A fitted model's guesses for known or invented materials.

With ML-r²SCAN, with PBEsol+U's ε∞, we obtain for Ge2MnCaSe4 in Pc a static dielectric constant ε0 of 17.9.
Calculations on Sb3WO6(BO3) in P63 with ML-DFT-r2SCAN yield a static dielectric constant ε0 of 14.3.
Calculations on Nb2O5 in C2/m with ML-DFT-r2SCAN yield a static dielectric constant ε0 of 23.2.
Calculations on Ca6PbO8 in Fm-3m with ML-DFT-r2SCAN yield a static dielectric constant ε0 of 11.7.
Calculations on BaCu2SnSeTe3 in P1 with ML-r²SCAN and r²SCAN+rVV10 yield a static dielectric constant ε0 of 14.9.
With ML-r²SCANh, we obtain for FeTaO3 in R-3 a static dielectric constant ε0 of 21.6.
Calculations on GdAuTe2 in P3m1 with ML-r²SCAN and r²SCAN+rVV10 yield a static dielectric constant ε0 of 19.1.
With ML-DFT-r2SCAN, we obtain for NiHfTa2O8 in C2/c a static dielectric constant ε0 of 20.7.
With ML-r²SCAN+U and HSE06, we obtain for LiMoO2 in R-3m a static dielectric constant ε0 of 16.7.
Calculations on CuTaSbO6 in P42nm with ML-r²SCAN+U and HSE06 yield a static dielectric constant ε0 of 19.4.
With ML-DFT-r2SCAN, we obtain for SrNiO3 in P63/mmc a static dielectric constant ε0 of 19.9.
With ML-r²SCAN+U, with HSE06's ε∞, we obtain for BaBO3 in Pnma a static dielectric constant ε0 of 8.1.
With ML-DFT-r2SCAN, we obtain for CuZn2GaS4 in I-42m a static dielectric constant ε0 of 9.0.
With ML-DFT-r2SCAN, we obtain for LaCu3O6 in C2/m a static dielectric constant ε0 of 14.6.
With ML-DFT-r2SCAN, we obtain for MgPt3(SO4)6 in R3 a static dielectric constant ε0 of 7.3.
With ML-r²SCAN+U and HSE06, we obtain for HfWO4 in Cmmm a static dielectric constant ε0 of 22.3.